ML estimates for materials that may not exist:

Calculations on SrF2 (space group I-4) with ML-DFT (r2SCAN) (remark: without LO-TO splitting) yield an ω_max(Γ) of 326 cm^-1. With ML-DFT (r2SCAN), we obtain for MgCa2TeO6 (space group C2/m) (remark: without LO-TO splitting) an ω_max(Γ) of 756 cm^-1. Calculations on SrTe2 (space group Cc) with ML-r2SCAN+rVV10 (remark: without LO-TO splitting) yield an ω_max(Γ) of 155 cm^-1. Calculations on Ce2CaSrO6 (space group Pmc2_1) with ML-DFT (r2SCAN) (remark: without LO-TO splitting) yield an ω_max(Γ) of 643 cm^-1.